Values estimated by a neural network for known or invented materials (not simulated directly):

With ML-r2SCAN, we obtain for Ca<sub>4</sub>As<sub>2</sub>S in I-42d, #122 (temperature: 300 K) a lattice thermal conductivity without isotope scattering of 1.88 W/m·K. Calculations on the (100) surface of SrMg11Na in Cm with ML-r2SCAN yield an E<sub>vac</sub> − E<sub>F</sub> of 3.34 eV. With ML-r2SCAN, we obtain for crystalline Cr3Ir on amorphous HfSiO4 (remark: a learned potential made the glass; this method failed a lab check) a metal gate effective work function of 4.61 eV. Calculations on a Nb<sub>3</sub>Pb contact to c-BN (110) with ML-r2SCAN with HSE06 band edges (remark: this method failed a lab check) yield a barrier height Φ<sub>Bn</sub> of 3.03 eV. With ML-r2SCAN+rVV10, we obtain for melt-quenched amorphous SiN (atomic ratio Si:N = 56:44, 3.118 g/cc) (remark: a learned potential made the glass) a ΔE<sub>form</sub> of -0.69 eV/atom. Calculations on Mn<sub>3</sub>Pt<sub>2</sub> in Cmcm, #63 with ML-r2SCAN+rVV10 yield a bulk modulus B<sub>0</sub> of 158 GPa. With ML-r2SCAN, we obtain for the (0001) surface of NaW2N3 in R-3m a DFT-r2SCAN adsorption energy of atomic oxygen of 0.09 eV. Calculations on a-SiO<sub>2</sub>/a-HfO<sub>2</sub> (oxide layer: 50% Nb + 50% Ta) with ML-r2SCAN (remark: a learned potential made the glass; this method failed a lab check; the HfO2 is largely crystalline) yield a change in threshold voltage of -0.224 V. Calculations on CuAu(101) on HfSiO4(101) (zircon structure) with ML-r2SCAN+rVV10 (remark: this method failed a lab check) yield a separation work of 1.01 J/m^2. With ML-r2SCAN, we obtain for BaTa2O6 in P63/mcm a bulk modulus B<sub>0</sub> of 96 GPa. With ML-r2SCAN+rVV10 with HSE06 band edges, we obtain for Fm-3m Ag(111) on Ia-3 Pr2O3(110) (remark: this method failed a lab check; 4f levels left out) a barrier height Φ<sub>Bn</sub> of 2.28 eV. Calculations on YAu<sub>7</sub>O<sub>12</sub> in Im-3, #204 (temperature: 300 K) with ML-r2SCAN yield a lattice thermal conductivity without isotope scattering of 9.4 W/m·K. With ML-r2SCAN, we obtain for the (010) K<sub>3</sub>YTe<sub>2</sub>I<sub>2</sub> surface in Pnma, #62 a specific surface energy of 0.18 J/m^2. With ML-r2SCAN+rVV10, we obtain for monolayer WSSe (Se side down) supported on Al (111) a W<sub>ad</sub> (unrelaxed) of 0.38 J/m^2. Calculations on amorphous In39Sn22Te39 with ML-r2SCAN+rVV10 (remark: a learned potential made the glass) yield a modulus of elasticity in tension of 31.4 GPa. With ML-r2SCAN+rVV10, we obtain for the Al–Y antisite pair in YAlS<sub>3</sub> in Ama2, #40 (charge: 0) an energy required to interchange two atoms on nearby lattice sites of 1.42 eV.